CdMn(SO4)2 [P-3m1, no. 164] | ML-r2SCAN+U | log moment slope with log volume: 0.03
PrMn4Ga8 [I4/mmm, no. 139] | ML-r²SCAN (remark: 4f moments left out) | log moment slope with log volume: 1.04
NiGe2O5 [Pmn21, no. 31] | ML-r2SCAN+U | log moment slope with log volume: -0.01
CuSrPtO4 [Imma, no. 74] | ML-r²SCAN | log moment slope with log volume: 0.14
TaCrMnCo [P4mm, no. 99] | ML-r²SCAN | log moment slope with log volume: 2.14
Ba2TiIrO6 [C2/m] | ML-r²SCAN | log moment slope with log volume: 0.26
HfZrCoRh [F-43m, no. 216] | ML-r²SCAN | log moment slope with log volume: 1.22
Co2AgIrO6 [P-1] | ML-r²SCAN | log moment slope with log volume: 0.41
IrFe3Al [Cmcm, no. 63] | ML-r²SCAN | log moment slope with log volume: 0.71
Er2Mn3Ge3 [R-3m] | ML-r²SCAN (remark: 4f moments left out) | log moment slope with log volume: 0.71
NiB2 [Pmmn, no. 59] | ML-r²SCAN | log moment slope with log volume: 3.66
Cu3Cr3S8 [R-3m, no. 166] | ML-r²SCAN | log moment slope with log volume: 0.79
La2Co4Ge3Ga [P4mm] | ML-r²SCAN | log moment slope with log volume: 1.62
Mn3Mo10O30 [C2/m, no. 12] | ML-r2SCAN+U | log moment slope with log volume: 0.09
AsMo4Te8 [F-43m] | ML-r²SCAN | log moment slope with log volume: 2.20
Ta2FeON [C2/m, no. 12] | ML-r²SCAN | log moment slope with log volume: 1.66
C9H4MnBi2O4 [P21/c] | ML-r2SCAN+rVV10 | log moment slope with log volume: 0.03
La2EuReO6 [Fm-3m, no. 225] | ML-r2SCAN+U | log moment slope with log volume: 0.10
SnCo5(PO4)6 [P1, no. 1] | ML-r2SCAN+U | log moment slope with log volume: 0.09
W2FePd9 [P4/mmm] | ML-r²SCAN | log moment slope with log volume: 0.37
Ba2Cr2TeCO12 [P-31c, no. 163] | ML-r²SCAN | log moment slope with log volume: 0.24
Y4Co4Al [C2/m] | ML-r²SCAN | log moment slope with log volume: 2.01
TaCu14Sn2Pt [P-1, no. 2] | ML-r²SCAN | log moment slope with log volume: 3.40
NbV6W [Amm2] | ML-r²SCAN | log moment slope with log volume: 9.05